Crystal, Method, Remark, Work of interfacial separation per unit area [J/m²]
SnO(001) with an Au(001) overlayer, ML-r2SCAN+rVV10, this method failed a lab check, 1.24
Ta2O5(110) with a La(111) overlayer, ML-r2SCAN+rVV10, this method failed a lab check, 2.23
BeO(10−10) with a W(110) overlayer, ML-r2SCAN+rVV10, this method failed a lab check, 1.09
Ni2B(101) with a Sb(0001) overlayer, ML-r2SCAN+rVV10, this method failed a lab check, 2.01
Zr-terminated Zr2SnC(0001) with a Co(0001) overlayer, ML-r2SCAN+rVV10, this method failed a lab check, 4.47
C49-structured TiSi2(001) with a Mo(110) overlayer, ML-r2SCAN+rVV10, this method failed a lab check, 4.50
Rh(001) on HfC(001) (rock salt structure), ML-r2SCAN+rVV10, this method failed a lab check, 3.80
Sr-terminated SrVO3(001) with a Zn(0001) overlayer, ML-r2SCAN+rVV10, this method failed a lab check, 0.83
YSi(111) with a K(110) overlayer, ML-r2SCAN+rVV10, this method failed a lab check, 0.67
Ag(111) on BN(110) (zinc blende structure), ML-r2SCAN+rVV10, this method failed a lab check, 0.61
TiC(110) with an Au(111) overlayer, ML-r2SCAN+rVV10, this method failed a lab check, 2.88
Ga(010) on Zr-ended CaZrO3(010) (orthorhombic perovskite structure), ML-r2SCAN+rVV10, this method failed a lab check, 0.97
Cu3Au(111) on WO3(001) (monoclinic tungsten trioxide structure), ML-r2SCAN+rVV10, this method failed a lab check, 0.73
Ta2Si(101) with an Al(001) overlayer, ML-r2SCAN+rVV10, this method failed a lab check, 3.38
Cu(001) on TiSi2(010) (C49 structure), ML-r2SCAN+rVV10, this method failed a lab check, 3.12
KCl(001) with a Na(110) overlayer, ML-r2SCAN+rVV10, this method failed a lab check, 0.19